Estimated by a model fitted to DFT

Crystal & Theory & Work of separation per unit area [J/m2] \\
\hline
film of TiSi2(111) [Fddd] on FePt(100) & ML-predicted r²SCAN+rVV10 & 3.88 \\